Estimates for ideal, clean interfaces

With ML-predicted r²SCAN+rVV10, we obtain for Ta(110)/Si-terminated V<sub>3</sub>Si(111) (remark: this method has passed no lab check, and failed one on pairs that react) a work of separation (WoS) of 4.66 J m⁻².

With ML-predicted r²SCAN+rVV10, we obtain for a tetragonal TaRu(101)/cubic BaSnO<sub>3</sub>(110) stack (remark: this method failed a lab check: work of separation) a work of interfacial separation of 3.25 J m⁻².

Calculations on a hexagonal Pt<sub>2</sub>Ge(10-11)/cubic Al(111) stack with ML-predicted r²SCAN+rVV10 yield a work of interfacial separation of 3.44 J m⁻².

With ML-predicted r²SCAN+rVV10, we obtain for I-42d MgGeP2(101) on P63/mmc BN(0001) a work of interfacial separation of 0.25 J m⁻².

Calculations on R-3m Sr2NBr(10-14) on P2/c YTaO4(010) with ML-predicted r²SCAN+rVV10 yield a work of interfacial separation of 0.65 J m⁻².

With ML-predicted r²SCAN+rVV10, we obtain for an orthorhombic CrB<sub>4</sub>(100)/cubic Ag(110) stack a work of interfacial separation of 2.61 J m⁻².

Calculations on P3121 IrGe4(0001) on Pnma SrCaSn(100) with ML-predicted r²SCAN+rVV10 (remark: this method failed a lab check: work of separation) yield a work of interfacial separation of 1.66 J m⁻².

With ML-predicted r²SCAN+rVV10, we obtain for a cubic LiGa(110)/hexagonal Ru(10-10) stack a work of interfacial separation of 3.29 J m⁻².

With ML-predicted r²SCAN+rVV10, we obtain for a hexagonal FeSn(10-10)/orthorhombic Pd<sub>2</sub>B(010) stack a work of interfacial separation of 2.65 J m⁻².

With ML-predicted r²SCAN+rVV10, we obtain for an orthorhombic YGe(111)/orthorhombic BaPd(010) stack a work of interfacial separation of 0.98 J m⁻².

With ML-predicted r²SCAN+rVV10, we obtain for P63/mmc Ta4AlC3(0001) on R-3m Bi2GeTe4(0001) (remark: this method failed a lab check: work of separation) a work of interfacial separation of 2.06 J m⁻².

Calculations on an orthorhombic MgSiN<sub>2</sub>(010)/tetragonal CsAuCl<sub>3</sub>(001) stack with ML-predicted r²SCAN+rVV10 yield a work of interfacial separation of 0.44 J m⁻².

With ML-predicted r²SCAN+rVV10, we obtain for a hexagonal Sr(0001)/monoclinic Ni<sub>3</sub>Sn<sub>4</sub>(001) stack a work of interfacial separation of 1.75 J m⁻².

With ML-predicted r²SCAN+rVV10, we obtain for a rhombohedral Bi(01-12)/cubic La(100) stack a work of interfacial separation of 2.29 J m⁻².

With ML-predicted r²SCAN+rVV10, we obtain for an orthorhombic CuSe<sub>2</sub>(101)/trigonal HfS<sub>2</sub>(0001) stack (remark: this method failed a lab check: work of separation) a work of interfacial separation of 0.25 J m⁻².

Calculations on an orthorhombic CoGe<sub>2</sub>(201)/hexagonal Mg(0001) stack with ML-predicted r²SCAN+rVV10 yield a work of interfacial separation of 1.86 J m⁻².